| Formula | Space group | Functional | Integrated molar absorption coefficient of the strongest IR band [km/mol] |
|---|---|---|---|
| monoclinic GdNd₁₅O₂₄ | C2, monoclinic | ML-r²SCAN and HSE06 | 4471 |
| tetragonal scandium tellurate (Sc₂TeO₆) | P4₂/mnm, tetragonal | ML-r2SCAN | 2680 |
| monoclinic Lu₂HfS₅ | C2/m, monoclinic | ML-r²SCAN+rVV10 and r²SCAN | 1004 |
| LiHoSe2 | R-3m | ML-r2SCAN | 915 |
| tetragonal CdAgInF₆ | P4₂nm, tetragonal | ML-r2SCAN | 473 |
| monoclinic HfSi₂O₆ | C2/c, monoclinic | ML-r2SCAN | 1768 |
| orthorhombic Al₂O₂(SeO₄) | Ccce, orthorhombic | ML-r2SCAN | 962 |
| cubic SmAs₃Al₄O₁₂ | Im3̄, cubic | ML-r²SCAN+U and HSE06 | 5445 |
| monoclinic sodium bisulfide (NaSH) | P2₁/m, monoclinic | ML-r2SCAN | 126 |
| triclinic MgAl₂SSe₃ | P1, triclinic | ML-r²SCAN+rVV10 and r²SCAN | 502 |
| orthorhombic Ba₂Sr₃Al₄In₆Te₂₀ | P2₁2₁2₁, orthorhombic | ML-r²SCAN+rVV10 and r²SCAN | 681 |
| hexagonal rubidium nickel trifluoride (RbNiF₃) | P6₃/mmc, hexagonal | ML-r²SCAN+U and HSE06 | 312 |